Output of a DFT surrogate (not simulated directly):

formula & space group & case & functional & remark & result \\
\hline
(010)-oriented B20 Ga3 Y13 surface & Pmmm & - & ML-r2SCAN meta-GGA & - & WF 3.48 eV \\
litharge-structured PbO (001) with an In (101) overlayer & - & - & ML-r²SCAN+rVV10 with HSE06 band edges & - & barrier height Φ_Bn 0.74 eV \\
ordered RhTeCl₀.₅Br₀.₅ & Cm & at T = 300 K & ML-r²SCAN+rVV10 & - & lattice contribution to thermal conductivity in the isotopically pure limit 8.2 W/(m K) \\
ordered Cs₀.₅K₁.₅Tl₃Br₅ & R-3m & - & ML-r²SCAN+rVV10 & without LO-TO splitting & maximum zone-center phonon frequency (no LO-TO splitting) 141 cm^-1 \\
Cl5 Cs6 F1 & C2/m & - & ML-r²SCAN+rVV10 & - & valence-band hole effective mass 7.0 m_0 \\
LaCo2Sb2 & P4/nmm & - & ML-DFT (PBEsol) & - & shear modulus 50 GPa \\
ordered K₀.₅Na₀.₅CuSe & P-3m1 & - & ML-HSE06 hybrid DFT & - & formation energy from the elements -0.80 eV atom⁻¹ \\
HfTi2TaN4 & P63/mmc & N migration by the vacancy mechanism, path: the easiest & ML-r²SCAN on a learned potential's paths & - & E_mig 2.99 eV \\